Output of a DFT surrogate for possibly hypothetical materials (not first-principles results).

Calculations on the diamond-structured C(110)–Pt3Sn(111) interface with ML-r2SCAN+rVV10 (remark: this method failed a lab check) yield a separation work of 3.29 J/m2.
With ML-r2SCAN on a learned potential's paths, we obtain for vacancy-mediated magnesium self-diffusion in tetragonal MgSc2TiN4 in #121 (ion charge: 2, path: the easiest) a migration barrier E_m of 2.11 eV.
With ML-vdW-DF-cx, we obtain for tetragonal BaWS4 in #142 a predicted E_gap of 1.74 eV.
With ML-HSE06+SOC, we obtain for Ga0.125In0.875As/Mg0.6875Cd0.3125Se, (001) orientation, at the in-plane lattice constant of InP (remark: this method failed a lab check) a valence band offset ΔE_v (positive if lower in Cd0.3125Mg0.6875Se) of 1.48 eV.
With ML-r2SCAN with HSE06 band edges, we obtain for ytterbium substituting for sodium (Yb_Na) in tetragonal NaZn2AlS4 in #121 (remark: further charges may be stable) a trap level E_t − E_v (0/1+) of 3.42 eV.
With ML-r²SCAN, we obtain for tetragonal Ti14Mn8FeNi2W7 in #123 a bulk elastic modulus of 168 GPa.
Calculations on Hg0.625Mg0.375Se/AlSb on GaSb(001) with ML-HSE06+SOC (remark: this method failed a lab check) yield a valence band offset ΔE_v (positive if lower in AlSb) of -0.89 eV.
Calculations on ErH2/AlSb(001) with ML-r2SCAN with HSE06 band edges (remark: this method failed a lab check; 4f levels left out) yield an electron injection barrier of 0.65 eV.
Calculations on an interstitial hydrogen atom (H_i) in monoclinic GeSeS in #9 with an ML model of the study of a defect (r2SCAN+rVV10, against HSE06's band edges) (remark: further charges may be stable) yield a defect formation energy (DFE) with E_F at the center of the band gap, under defect-favoring growth conditions of 1.29 eV.
Calculations on β-In0.25Ga1.75O3/β-Al1.5In0.5O3 on β-AlGaO3(010) with an ML model of a dielectric-dependent hybrid+SOC (remark: this method failed a lab check) yield a valence band offset ΔE_v (positive if lower in β-Al1.5In0.5O3) of 0.22 eV.
Calculations on Mg(0001)/ML SnO with ML-r2SCAN+rVV10 with HSE06 band edges (remark: this method failed a lab check) yield an electron injection barrier of 1.48 eV.
With ML-r2SCAN+rVV10 with HSE06 band edges, we obtain for the cubic SrCl2(111)/tetragonal MgF2(101) interface a valence band offset ΔE_v (positive if lower in MgF2) of 2.62 eV.
With ML-revTPSS, we obtain for orthorhombic Ti5B8Mo in #47 a formation enthalpy of -1.02 eV per atom.
Calculations on a dilute Au solute in cubic rhodium in #225 with ML-r²SCAN yield a ΔH_sol (elemental solute reference) of 0.79 eV.
Calculations on the monoclinic BiS2(10-1)/tetragonal Ba3TiS5(001) interface with ML-r2SCAN+rVV10 with HSE06 band edges yield a valence band offset ΔE_v (positive if lower in Ba3TiS5) of -0.33 eV.
With ML-r2SCAN+rVV10, we obtain for the Zr-terminated SrZrO3(101)–Cu(111) interface (remark: this method failed a lab check) a separation work of 1.18 J/m2.
With an ML model of a dielectric-dependent hybrid+SOC, we obtain for β-Ga1.5In0.5O3/β-AlGa0.75In0.25O3, (010) orientation, at the in-plane lattice constant of β-Al1.5In0.25Ga0.25O3 (remark: this method failed a lab check) a valence band offset ΔE_v (positive if lower in β-AlIn0.25Ga0.75O3) of 0.17 eV.
Calculations on a hydrogen-site vacancy (V_H) in monoclinic Na(NH3)BH4 in #15 with ML-r2SCAN+rVV10 with HSE06 band edges (remark: further charges may be stable) yield a trap level E_t − E_v (0/1+) of 4.12 eV.
Calculations on hexagonal Cu5MnRh6O13 in #187 with ML-r2SCAN+U yield a m_e* of 2.77 m_e.
With ML-r2SCAN+rVV10, we obtain for triclinic NiMn3O8·4H2O in #2 a bulk elastic modulus of 64 GPa.
Calculations on BiGeTe in R-3m with ML-HSE06 with spin-orbit coupling yield a predicted E_gap of 0.00 eV.
With ML-r²SCAN, we obtain for orthorhombic AgNpSbS4 in #74 a formation enthalpy of -0.92 eV per atom.
Calculations on orthorhombic ZrCo2Sn2 in #59 with ML-r²SCAN yield a shear modulus of elasticity of 67 GPa.
Calculations on rhombohedral MoN3 in #166 with ML-r²SCAN yield a ρ(300 K) of 34.7 micro-ohm cm.